## Gd2Y3As6S9 (C2/m), neutral S vacancy defect (Vac_S), μ_S at the S-rich limit
ML-r2SCAN+rVV10 results
ΔEf: 2.83 eV

## NiGe(001) (Pnma)/SiO2(001) (I-42d) interface
ML-r2SCAN+rVV10 with HSE06 band edges results
remark: this method failed a lab check
n-type barrier height: 3.55 eV

## NaCl-type PdC
ML-r2SCAN, quasi-harmonic to first order results
average linear CTE at room temperature (r2SCAN): 9.7 ppm/K

## La3As2Te (P-3m1), (10-10) surface
ML-r2SCAN+rVV10 results
specific surface energy: 1.24 J/m2

## CaMgTe2 (Pmmn)
ML-r2SCAN+rVV10 results
predicted bandgap energy: 1.96 eV

## Mg2Pd8Sn (C2/m), (100) surface
ML-r2SCAN results
work function: 4.48 eV

## Ca2Sn3O8 (P-1)
ML-r2SCAN results
clamped-ion permittivity ε∞ computed with the r2SCAN functional: 3.49

## La2MoS6 (I-42m), (101) face, from the bulk band edges
ML-r2SCAN results
E_vac − E_VBM: 5.60 eV

## Al2O3-B2O3-TiO2 glass (molar ratio 67:21.7:11.3)
ML-r2SCAN+rVV10 results
remark: a learned potential made the glass
elastic modulus (E): 133 GPa

## Ruddlesden–Popper BaLa2In2O7
ML-r2SCAN results
bulk modulus B: 134 GPa

## Sr3Ga3Ge2NbO14 (P321)
ML-GW (G₀W₀@r2SCAN) results
predicted bandgap energy: 5.98 eV

## W alloyed with Pt (T = 850 K)
ML-r2SCAN results
Gibbs free energy of grain boundary segregation: -1.71 eV